Machine-learning estimates, not calculations

- wurtzite AlN (space group P63mc), nearest-neighbor pair of a V_N vacancy and manganese at an aluminum site: ML-predicted HSE06 binding energy (positive if they attract) (Mn_Al(-1) + v_N(0) → Mn_Al–v_N(-1)) 1.42 eV
- bixbyite Y2O3, Nb_Y–V_Y pair with charge -3: estimated HSE06 migration barrier 3.05 eV
- wurtzite GaN, nearest-neighbour pair of Cu substituting for Ga and a vacancy left by a missing N atom: ML-estimated HSE06 binding energy at E_F = mid-gap 1.87 eV
- bixbyite Sc2O3, +3 state of Cl(O) diffusing via V(O): ML-HSE06 hopping barrier for long-range diffusion 1.98 eV
- corundum (Al2O3), extra, interstitial Cu atom beside a Cr interstitial: estimated HSE06 binding energy for Cr_i(+3) + Cu_i(+3) → Cr_i–Cu_i(+6) -2.23 eV
- zinc-blende GaP, substitutional Se on the P site and the C interstitial side by side: surrogate HSE06 (remark: shallow levels aren't counted) thermodynamic charge transition level (0/-1) from the valence band 1.22 eV
- silicon, Pd on Si's site next to interstitial Na: estimated HSE06 binding energy (positive if they attract) (Pd_Si(0) + Na_i(+1) → Pd_Si–Na_i(+1)) 0.24 eV
- Ta (space group Im-3m), F(Ta) diffusing via V(Ta), bcc: estimated r2SCAN long-range migration barrier 1.21 eV